Machine-learning estimates, not calculations

ZrO2, Ta on interstitial sites in the +4 charge state, monoclinic / ML-estimated HSE06 / long-range migration barrier 2.3 eV